Surrogate-model predictions

- beta-Si3N4 in P63/m, Sc on Si's site next to interstitial O: ML-predicted HSE binding energy (positive if they attract) (between neutral defects) 1.13 eV
- zinc-blende SiGe in F-43m, P on Ge's site next to vanadium (V, which isn't a vacancy) on Ge's site, an ordered alloy: surrogate HSE binding energy (positive if they attract) (Fermi level at mid-gap) 0.43 eV
- C in Fd-3m, interstitial N next to interstitial N: ML-estimated HSE binding energy (positive if they attract) (between neutral defects) 4.15 eV
- alpha-Al2O3, S_O–Cu_i center: ML-estimated HSE binding energy (positive if they attract) (S_O(+2) + Cu_i(+2) → S_O–Cu_i(+4)) -0.92 eV